Rough figures, taken from calculations and perturbed at random.

Approximate r2SCAN segregation energy from bulk Al0.25Ga0.75As for interfacial Mg occupying Al or Ga lattice sites in the Al0.25Ga0.75As/GaAs(001) heterostructure (0.78×10¹⁴ per cm²): about -0.03 eV.
Approximate HSE06 puts the segregation energy from bulk InP for interfacial Ge occupying Al or In lattice sites in the In0.5Al0.5As/InP(001) heterostructure (1.43×10¹⁴ per cm²) at about -0.12 eV.
Entry for the InAs/GaSb(001) heterojunction with an interfacial C_Sb defect (1.33×10¹⁴ per cm²): approximate HSE06 segregation energy from bulk GaSb = 0.0 eV.
For an interstitial sodium impurity at the film-substrate interface of Si0.5Ge0.5 on Ge(001) (1.55×10¹⁴ per cm²) (remark: the alloy is an ordered stand-in), approximate r2SCAN gives the segregation energy from bulk Si0.5Ge0.5 as about 0.02 eV.
Turning to an interstitial hydrogen impurity at the film-substrate interface of Si0.5Ge0.5 on Si(111) (1.95×10¹⁴ per cm²) (remark: the alloy is an ordered stand-in), the approximate HSE06 segregation energy from bulk Si0.5Ge0.5 amounts to about 0.0 eV.
In this work, the segregation energy from bulk Si0.5Ge0.5 for In in place of Ge or Si at the interface of Si0.5Ge0.5 on Ge(001) (1.55×10¹⁴ per cm²) (remark: the alloy is an ordered stand-in) at the approximate HSE06 level is about -0.26 eV.
Note on Al in place of Ge or Si at the interface of Ge on Si(110) (0.8×10¹⁴ per cm²): impurity energy at the interface relative to the Si interior with approximate r2SCAN is about -0.53 eV.
Based on approximate r2SCAN, the segregation energy from bulk GaAs for the Al0.25Ga0.75As/GaAs(001) heterojunction with an interfacial Sb_As defect (1.56×10¹⁴ per cm²) is estimated at about 0.02 eV.
For a system consisting of an interstitial lithium impurity at the film-substrate interface of Si0.75Ge0.25 on Si(110) (1.19×10¹⁴ per cm²) (remark: the alloy is an ordered stand-in), the approximate HSE06 impurity energy at the interface relative to the Si interior is about 0.0 eV.
Approximate r2SCAN | interstitial lithium at the interface of germanium grown on (111)-oriented silicon (1.95×10¹⁴ per cm²) | impurity energy at the interface relative to the Ge interior | about -0.08 eV
Within approximate HSE06, the segregation energy from bulk Si0.25Ge0.75 for the O interstitial at the interface between the Ge layer and the underlying Si0.25Ge0.75(001) (1.59×10¹⁴ per cm²) (remark: the alloy is an ordered stand-in) comes to about 0.01 eV.
Within the approximate r2SCAN approximation, the segregation energy from bulk Si0.5Ge0.5 for an interstitial hydrogen impurity at the film-substrate interface of Si0.5Ge0.5 on Ge(001) (0.78×10¹⁴ per cm²) (remark: the alloy is an ordered stand-in) takes the value about 0.08 eV.
